Q: What does ML-r2SCAN give for monoclinic tantalum oxyphosphate (Cc)?
A: The mean electron mass is 1.60 electron masses.

Task: estimate the ML-r2SCAN+rVV10 result for the trigonal HfS2 (0001)/rhombohedral ScCl3 (0001) interface (remark: this method failed a lab check).
Answer: work of separation 0.21 J/m²